monoclinic InNbO₄(110)/orthorhombic K₂PtS₂(001) by ML-r2SCAN+rVV10 (remark: this method failed a lab check) => work of separation 0.61 J/m²
SiSnGeO₆ [P2₁, no. 4] by ML-r²SCAN => static dielectric constant 11.6
La₂MgNi₆ [P3̄m1, no. 164] by ML-r²SCAN => estimated band gap 0.00 eV
Cs3AsTe3 [P21/m] by ML-r2SCAN+rVV10 => bulk modulus 12.6 GPa